Rough figures, taken from calculations and perturbed at random

We ran approximate HSE06 on a nearest-neighbor pair of the Al vacancy and a Zn atom occupying an Al site in wurtzite AlN (remark: Zn_Al–v_Al can rearrange into a lower defect) and found that its distance of the -1/-2 level below the conduction band is 3.42 eV.
We ran approximate HSE06 on an interstitial O atom adjacent to substitutional P on the C site in 4H-SiC (remark: P_C–O_i(+1) is lower with its parts further apart) and found that its +1/-1 transition level relative to the CBM (downward) is 1.33 eV.
When substitutional Mg on the Al sublattice paired with a V_La vacancy in rhombohedral perovskite LaAlO3 is calculated with approximate HSE06 (remark: the host may rearrange around Mg_Al–v_La(0)), the depth of the 0/-3 level below the CBM is 4.21 eV.
When the Cl_S substitutional defect and the Cl_S substitutional defect side by side in bulk 2H-MoS2 is calculated with approximate HSE06 (remark: at or just beyond a band edge in HSE06), the charge transition level (0/-1) below the conduction band minimum is -0.53 eV.
We ran approximate HSE06 on the Zn_Ga-Zn_Ga complex in zinc-blende GaAs and found that its energy of the -1/-2 transition below the conduction band bottom is 1.5 eV.
When a vacancy left by a missing B atom and Si occupying one B site on neighbouring sites in bulk hexagonal BN is calculated with approximate HSE06, the transition level below conduction band (-1/-2) is 1.47 eV.
We ran approximate HSE06 on the V_O-V_O complex in rutile TiO2 (space group P42/mnm) (remark: sensitive to the host's soft mode; v_O–v_O(+4) may not be converged) and found that its +4/0 thermodynamic level below the CBM is 0.29 eV.
When the Mo_W-V_W pair in 2H-WSe2 is calculated with approximate HSE06, the 0/-1 thermodynamic level below the CBM is 1.04 eV.
We ran approximate HSE06 on a nitrogen atom occupying an oxygen site in beta-Ga2O3 (space group C2/m) and found that its distance of the +1/0 level below the conduction band is 2.77 eV.
We ran approximate HSE06 on N on O's site in cuprite Cu2O and found that its 0/-1 level below the conduction band minimum is 0.93 eV.
We ran approximate HSE06 on an empty Zn lattice site directly beside the Na-on-Zn substitution in zinc-blende ZnS (remark: the host may rearrange around Na_Zn–v_Zn(0); Na_Zn–v_Zn can rearrange into a lower defect) and found that its 0/-1 transition level relative to the CBM (downward) is 3.23 eV.
We ran approximate HSE06 on Ca at a site normally held by Al as a nearest neighbour of C occupying one Al site in α-Al2O3 (remark: C_Al–Ca_Al(-4) has rearranged away from the named sites; the host may rearrange around C_Al–Ca_Al(-4); C_Al–Ca_Al(-4) may not be converged; C_Al–Ca_Al(-6) can rearrange into a lower defect; C_Al–Ca_Al(-6) has rearranged away from the named sites; the host may rearrange around C_Al–Ca_Al(-6); C_Al–Ca_Al(-6) may not be converged) and found that its ε(-4/-6) measured down from the conduction band edge is 0.26 eV.